Estimates for ideal, clean interfaces

Formula; Functional; Work of separation [J/m²]
Au(100)/Re(10-11) junction; estimated r2SCAN+rVV10; 3.7